monoclinic CaPbGeO5 (C2/c, monoclinic), (1 1 0) surface, from the bulk band edges by ML-HSE → valence band maximum below the vacuum level 8.2 eV
cubic MnLa2O4 (Fd-3m, cubic), (1 1 1) surface, from the bulk band edges by ML-r²SCAN → valence band maximum below the vacuum level 3.2 eV
CoIn2Te4 (P3m1), (11-20) surface, from the bulk band edges by ML-r2SCAN+rVV10 → valence band maximum below the vacuum level 4.9 eV
monoclinic Al4SeO5 (C2/c, monoclinic), (1 0 0) surface, from the bulk band edges by ML-r²SCAN → valence band maximum below the vacuum level 6.4 eV
Sb2O2S (Pnma), (101) surface, from the bulk band edges by ML-r2SCAN+rVV10 → valence band maximum below the vacuum level 5.3 eV
triclinic Ag2HgSnSe4 (P-1, triclinic), (0 1 0) surface, from the bulk band edges by ML-HSE → valence band maximum below the vacuum level 5.9 eV
CsCuAl2Se4 (Ima2), (010) surface, from the bulk band edges by ML-HSE → valence band maximum below the vacuum level 4.7 eV
hexagonal NdBe2BN3H (P-62c, hexagonal), (10-10) surface, from the bulk band edges by ML-r²SCAN (remark: 4f levels left out) → valence band maximum below the vacuum level 4.1 eV